Surrogate-model predictions

When P63/mmc Lu(10-10) on I41/amd Sn(101) is calculated with surrogate r²SCAN+rVV10, the work of separation is 2.71 J/m².
When tantalum hemicarbide (0001) (P-3m1)/Hf2Ge (211) (I4/mcm) is calculated with surrogate r²SCAN+rVV10, the work of separation is 4.56 J/m².